Q: What does ML-r²SCAN give for Ge₂HgNi₃Pa₃Se₉ in No. 156?
A: The mean linear thermal expansion at 300 K is 12.6 ppm/K.

Task: estimate the ML-r²SCAN, quasi-harmonic to first order result for BiCr₂Er₃ in No. 10.
Answer: mean linear thermal expansion at 300 K by r2SCAN 12.8 10⁻⁶/K